Machine-learning estimates, not calculations

film of NbIr3 (100) (Pm-3m) on molybdenum dioxide (100) (P42/mnm); ML-predicted r²SCAN+rVV10; W_sep: 3 J m⁻²
film of BaNbO3 (110) (Pm-3m) on potassium (100) (Im-3m); ML-predicted r²SCAN+rVV10; W_sep: 0.5 J m⁻²
film of Cu3Al (001) (Pmmn) on gallium phosphide (110) (F-43m); ML-predicted r²SCAN+rVV10 (remark: this method failed a lab check: work of separation); W_sep: 1.5 J m⁻²
film of copper monotelluride (001) (Pmmn) on indium borate (10-14) (R-3c); ML-predicted r²SCAN+rVV10 (remark: this method failed a lab check: work of separation); W_sep: 0.4 J m⁻²
Cmcm Hf3AlN(001) on Im-3m Na(110); ML-predicted r²SCAN+rVV10; W_sep: 1.1 J m⁻²
film of Mo3Ge (111) (Pm-3n) on nickel nitride (0001) (P6322); ML-predicted r²SCAN+rVV10; W_sep: 4.4 J m⁻²
film of trinickel phosphide (110) (I-4) on PtCoO2 (0001) (R-3m); ML-predicted r²SCAN+rVV10; W_sep: 4.4 J m⁻²
tantalum (110) bonded to rock salt-structured calcium oxide (110); ML-predicted r²SCAN+rVV10 (remark: this method failed a lab check: a work of adhesion's change between two substrates); W_sep: 1.9 J m⁻²
film of PrCd (111) (Pm-3m) on BaPd (010) (Cmcm); ML-predicted r²SCAN+rVV10; W_sep: 1.2 J m⁻²
film of VIr3 (110) (Pm-3m) on Hf5Te4 (100) (I4/m); ML-predicted r²SCAN+rVV10; W_sep: 3.6 J m⁻²
film of lutetium phosphate (100) (I41/amd) on tungsten diselenide (0001) (P63/mmc); ML-predicted r²SCAN+rVV10; W_sep: 0.3 J m⁻²
film of chrome carbide (101) (Pnma) on diplatinum silicide (112) (I4/mmm); ML-predicted r²SCAN+rVV10; W_sep: 3.6 J m⁻²
film of yttrium phosphide (100) (Fm-3m) on dimolybdenum carbide (101) (Pbcn); ML-predicted r²SCAN+rVV10; W_sep: 2.2 J m⁻²
P4/mmm NbIr(101) on I4/mcm Ta5Si3(110); ML-predicted r²SCAN+rVV10; W_sep: 4.8 J m⁻²
film of yttrium disilicide (101) (I41/amd) on lithium arsenide (0001) (P63/mmc); ML-predicted r²SCAN+rVV10 (remark: this method failed a lab check: work of separation); W_sep: 1.1 J m⁻²
film of strontium orthotitanate (001) (I4/mmm) on copper tantalum sulfide (100) (P-43m); ML-predicted r²SCAN+rVV10; W_sep: 1 J m⁻²
film of cadmium cyanamide (01-12) (R-3m) on Sb2AsS2 (20-1) (C2/m); ML-predicted r²SCAN+rVV10; W_sep: 0.4 J m⁻²
film of LiPb (01-12) (R-3m) on V3Ge (100) (Pm-3n); ML-predicted r²SCAN+rVV10; W_sep: 2 J m⁻²
Pm-3m ScPt3(110) on P63/mmc PtSn(10-10); ML-predicted r²SCAN+rVV10; W_sep: 3.2 J m⁻²
film of titanium (10-11) (P63/mmc) on niobium-germanium (110) (Pm-3n); ML-predicted r²SCAN+rVV10; W_sep: 4.4 J m⁻²
film of ruthenium monosilicide (110) (P213) on cadmium telluride (110) (F-43m); ML-predicted r²SCAN+rVV10; W_sep: 1.4 J m⁻²
Pnma NiGe(101) on Cmcm HfTe5(010); ML-predicted r²SCAN+rVV10; W_sep: 1 J m⁻²
film of tungsten (111) (Pm-3n) on CaMg2Bi2 (0001) (P-3m1); ML-predicted r²SCAN+rVV10 (remark: this method failed a lab check: work of separation); W_sep: 2.6 J m⁻²
film of Nb5Se4 (100) (I4/m) on cadmium diphosphide (010) (Pna21); ML-predicted r²SCAN+rVV10 (remark: this method failed a lab check: work of separation); W_sep: 1 J m⁻²